Rough figures, taken from calculations and perturbed at random

m-HfO2, substitutional Mg on the Hf site and the Sn-on-Hf substitution on neighbouring sites / approximate HSE06 (remark: the host may rearrange around Mg_Hf–Sn_Hf(+1); a lower state of Mg_Hf–Sn_Hf(+1) may be missing; the host may rearrange around Mg_Hf(+1)) / pair binding energy at total charge +1: 0.19 eV
4H-carborundum (space group P6_3mc), vanadium replacing Si complexed with Sc replacing Si / approximate HSE06 / binding energy of the complex (Fermi level at the valence band maximum, positive if bound): 0.65 eV